## Sn2Ba5Te2 (Cmce, #64)
ML-r2SCAN+rVV10 results
heat of formation: -1.38 eV per atom